compound; method; remark; formation energy relative to the pure elements [eV/atom]
melt-quenched amorphous B–Al–O–N (24.6 at.% B, 18.5 at.% Al, 41.6 at.% O and 15.4 at.% N); ML-r²SCAN+rVV10; a learned potential made the glass; -2.30
melt-quenched amorphous Zr–Si–O (18 at.% Zr, 15.3 at.% Si and 66.7 at.% O); ML-r²SCAN+rVV10; a learned potential made the glass; -3.30
amorphous B43H30Nb27 at 2.489 g/cm³; ML-r²SCAN+rVV10; a learned potential made the glass; -0.03
amorphous W40B54Al6; ML-r²SCAN; a learned potential made the glass; 0.00
amorphous Si90Zr10 oxynitride with 85% N; ML-r²SCAN+rVV10; a learned potential made the glass; -1.38
melt-quenched amorphous SiTe (atomic ratio Si:Te = 55:45); ML-r²SCAN+rVV10; a learned potential made the glass; 0.08
melt-quenched amorphous SiN:H (32 at.% Si, 40 at.% N and 28 at.% H, mass density 2.530 g cm⁻³); ML-r²SCAN+rVV10; a learned potential made the glass; -0.76
melt-quenched amorphous Al–Si–Zr–O–N (23.9 at.% Al, 11 at.% Si, 5.7 at.% Zr, 39.8 at.% O and 19.6 at.% N); ML-r²SCAN+rVV10; a learned potential made the glass; -2.53
melt-quenched amorphous Ti–Si–Y–Ge–O (10.7 at.% Ti, 8 at.% Si, 8 at.% Y, 8 at.% Ge and 65.3 at.% O); ML-r²SCAN+rVV10; a learned potential made the glass; -2.99
amorphous Bi68B32 oxynitride with 38% N; ML-r²SCAN+rVV10; a learned potential made the glass; -1.21
melt-quenched amorphous ZrInTe (atomic ratio Zr:In:Te = 47:24:29); ML-r²SCAN+rVV10; a learned potential made the glass; -0.45
melt-quenched amorphous SiTeSe (atomic ratio Si:Te:Se = 29:61:10); ML-r²SCAN+rVV10; a learned potential made the glass; -0.03
a-InHfTiAs (atomic ratio In:Hf:Ti:As = 64:13:13:10); ML-r²SCAN+rVV10; a learned potential made the glass; -0.10
melt-quenched amorphous ZnSiSe (atomic ratio Zn:Si:Se = 34:2:64); ML-r²SCAN+rVV10; a learned potential made the glass; -0.46
melt-quenched amorphous TaNH (atomic ratio Ta:N:H = 73:23:4, mass density 3.092 g cm⁻³); ML-r²SCAN+rVV10; a learned potential made the glass; -0.07
amorphous Ni49Al29Si22 oxide; ML-r²SCAN+rVV10; a learned potential made the glass; -2.51